ML-r2SCAN+rVV10 predicts that KRb5P2Br6O5 (P21/m, monoclinic) has an elastic constant C12 of 13 GPa.
ML-r2SCAN+U predicts that CuTi4O8 (C2/m, monoclinic) has an elastic constant C12 of 84 GPa.
ML-r2SCAN gives TlEuTe2 (R-3m) an elastic constant C12 of 21 GPa.
ML-r2SCAN gives LaIr3Ba7 (R-3c, rhombohedral) an elastic constant C12 of 14 GPa.